Rb2TiIF5 [I4mm] by ML-r2SCAN+rVV10 → conduction-band effective mass 22.6 m₀
Ba2DyV3O11 [P21/c] by ML-HSE (remark: 4f levels left out) → predicted band gap Eg 5.01 eV
Y3InRh [Cmcm] by ML-r²SCAN → G-modulus 29.4 GPa
Mn4SnGe6O17 [Pbam] by ML-r²SCAN → direction-averaged phonon thermal conductivity of the isotopically pure crystal at room temperature from the Boltzmann transport equation with r2SCAN 4.1 W m⁻¹ K⁻¹
a-Hf0.69Al0.2Ta0.11O1.955 by ML-r2SCAN+rVV10 (remark: a learned potential made the glass) → ρ 8.41 g/cm3
monolayer MoSe2 on VN(100) by ML-r2SCAN+rVV10 with HSE06 band edges (remark: this method failed a lab check) → n-type Schottky barrier 0.34 eV
NbO(AsO4) [Pca21], neutral O vacancy, O-rich by ML-r²SCAN → E_form 2.13 eV
Pd7Se4(010) grown on Zn2SnO4(001) [spinel (100)] by ML-r2SCAN+rVV10 (remark: this method failed a lab check) → work of interfacial separation 1.30 J/m²
NbGe2(10-10) grown on TiO2(112) [I41/amd] by ML-r2SCAN+rVV10 (remark: this method failed a lab check) → work of interfacial separation 1.43 J/m²
Ba2Pa2FeIO11 [P-4m2] by ML-r²SCAN → G-modulus 56 GPa
VFeBi2 [Cmc21] by ML-HSE → predicted band gap Eg 0.00 eV
AlGa3N4 [Cm] by ML-r²SCAN → ion-clamped dielectric constant 5.06
a-SiYOxNy (Si:Y = 70:30, O:N = 19:81) by ML-r2SCAN+rVV10 (remark: a learned potential made the glass) → ρ 3.78 g/cm3
Sc16Al47Si [I4/mmm] by ML-r²SCAN → G-modulus 73 GPa
VZn9As12Se14 [P1] by ML-r2SCAN+rVV10 → compression modulus 45.3 GPa
FeB4 on AlSb(001) by ML-r²SCAN → interfacial energy 1.49 J/m²
CaBi2O4 [C2/c], Ni_Ca center by ML-r2SCAN with HSE06 band edges (remark: further charges may be stable) → (+/0) level relative to the valence band maximum 1.14 eV
(010) Na2K2Sr2CaSi2As6 surface [Cm] by ML-r²SCAN → ionization potential (IP) 3.03 eV
Zn3Sn2P4S [I-4m2] by ML-r2SCAN+rVV10 → compression modulus 76 GPa
Zr6GaBi [Pm-3] by ML-r²SCAN → formation energy from the elements -0.29 eV/atom
Ti2Ga3 on InP(001) by ML-r²SCAN → interfacial energy 0.42 J/m²
Au(100) on a WSe2(0001) substrate by ML-r2SCAN+rVV10 with HSE06 band edges (remark: this method failed a lab check) → n-type Schottky barrier 0.70 eV
AuSn4(110) grown on InAs(110) by ML-r2SCAN+rVV10 (remark: this method failed a lab check) → work of interfacial separation 0.80 J/m²
Ni3As2 [Cmcm] by ML-r2SCAN+rVV10 → plasma energy 4.27 eV
TiTa2W5 [I4/mmm] by ML-GGA-PBEsol → G-modulus 83 GPa
SrTi3SiSb2 [I4/mcm] by ML-r²SCAN → plasma energy 1.66 eV
Sr2Hg(OF)6 [R-3] by ML-r2SCAN+rVV10 → hole eff. mass 11.3 m₀
SrCa3Ni2S6O18 [P-3] by ML-r²SCAN → hole eff. mass 11.1 m₀
(0001) Hg5Ta4O15 surface [P-3m1] by ML-r²SCAN → surface energy γ 0.67 J/m²
Sr4YBi2AlO12 [P21/c] by ML-r2SCAN+rVV10 → compression modulus 141 GPa
ZnFeCrO4 [Imma] by ML-r2SCAN+U and HSE06 → ion-clamped dielectric constant 4.61
(100) CuAlGe surface [F-43m] by ML-r²SCAN → surface energy γ 1.01 J/m²